Estimated by a model fitted to DFT

w-aluminum nitride, defect pair of Fe at the Al position and Fe at the Al position by ML-predicted HSE06 → E_bind (neutral defects, positive if bound) 0.2 eV
3C-SiC (F-43m), Cl on C's site next to Sn on Si's site by ML-predicted HSE06 → E_bind (Cl_C^2+ + Sn_Si^0 → (Cl_C–Sn_Si)^2+, positive if bound) 0.12 eV